- Rb5Al2GaSb2As3 in P21: ML-DFT-r2SCAN effective hole mass 2.12 m_e